compound & symmetry & system & theory & remark & result \\
\hline
(001) Co$_{6}$Cu surface & #139 & - & ML-r²SCAN & - & work function 4.45 eV \\
NiZnSbS$_{3}$ & #19 & - & ML-DD-RSH-CAM with spin-orbit coupling & - & estimated band gap 1.73 eV \\
a-In$_{0.67}$Sn$_{0.33}$O$_{x}$ & - & - & ML-r2SCAN+rVV10 & a learned potential made the glass & Young's modulus 114 GPa \\
BaSr2F6 & I4/mmm & S on F's site & ML-r2SCAN with HSE06 band edges & further charges may be stable & transition level above valence band (+1/0) 3.58 eV \\
Mg$_{2}$Ge$_{2}$AsP$_{3}$ & #5 & Ge-on-Mg antisite defect, in the growth limit that most favours this defect & ML-r2SCAN with HSE06 band edges & further charges may be stable & formation energy with Fermi level in mid gap 1.31 eV \\
Ba6AuGa5 & Cmmm & - & ML-r²SCAN & - & plasma frequency 3.42 eV \\
(001) SnHg$_{2}$Th surface & #123 & - & ML-r²SCAN & - & work function 3.88 eV \\
(11$\bar{1}$) PdMnSb$_{6}$ surface & #12 & - & ML-RPBE & - & adsorption energy of H by RPBE 0.27 eV \\
a-Nb$_{0.35}$N$_{0.55}$H$_{0.1}$ (2.924 g/cm3) & - & - & ML-r2SCAN+rVV10 & a learned potential made the glass & Young's modulus 282 GPa \\
monolayer SnO on Sb(01-12) & - & - & ML-r2SCAN+rVV10 & - & unrelaxed work of separation 0.30 J/m² \\
Al$_{2}$NiS$_{3}$ & #36 & - & ML-r²SCAN & - & formation energy -0.96 eV per atom \\
SrMoO$_{4}$ (001) grown on Cu$_{2}$CdSnS$_{4}$ (001) & - & - & ML-r2SCAN+rVV10 & this method failed a lab check & work of separation 0.54 J/m² \\